Estimated by a model fitted to DFT

Task: estimate the ML-r²SCAN+rVV10 result for a film of cubic LaRu2(110) on cubic TiN(100).
Answer: work of separation 2.75 J/m²